ML estimates for real and hypothetical materials:

Calculations on SrSn2TeO6 (C2/c, no. 15) with ML-DFT (r2SCAN) yield a vibrational free energy (298 K) of 19 meV/atom. Calculations on Mg4Zn9Hg3S16 (R3m) with ML-r2SCAN+rVV10 yield a vibrational free energy (298 K) of -12 meV/atom.